Properties predicted by machine learning for materials that may not exist

We ran ML-r²SCAN+rVV10 and r²SCAN on monoclinic ordered BeSiSb0.5P1.5 (No. 5) and found that its abs(d_h) is 0.3 pC/N.

We ran ML-r²SCAN and HSE06 on tetragonal Sr3Zn3Ga2O11 (No. 119) and found that its abs(d_h) is 0.0 pC/N.

When triclinic BaP2O4 (No. 1) is calculated with ML-r²SCAN+U and HSE06, the abs(d_h) is 6.2 pC/N.

We ran ML-DFT-r2SCAN on Ca2BiVO6 (Cmc21) and found that its abs(d_h) is 1.8 pC/N.